Estimated by a model fitted to DFT

[ML-r2SCAN+rVV10] InBi(001) on top of Si2CN4(100) (remark: this method failed a lab check: work of separation): interface separation energy = 0.52 J/m2
[ML-r2SCAN+rVV10] MoC(10-10) on top of TiSi2(010) (Fddd): interface separation energy = 3.81 J/m2
[ML-r2SCAN+rVV10] ZnSb2O6(100) on top of AgBr(100): interface separation energy = 0.49 J/m2
[ML-r2SCAN+rVV10] MoSi2(101) on top of YCu5(11-21): interface separation energy = 3.3 J/m2
[ML-r2SCAN+rVV10] Nb2B3(010) on top of B(01-12) (remark: this method failed a lab check: work of separation): interface separation energy = 4.17 J/m2
[ML-r2SCAN+rVV10] AuSn4(110) on top of LaPt2(111): interface separation energy = 2.39 J/m2
[ML-r2SCAN+rVV10] VIr3(100) on top of KSmS2(10-14) (remark: this method failed a lab check: work of separation): interface separation energy = 1.87 J/m2
[ML-r2SCAN+rVV10] Cmcm LaRh(010) on I4/mmm Th2N2Te(103) (remark: this method failed a lab check: work of separation): interface separation energy = 1.14 J/m2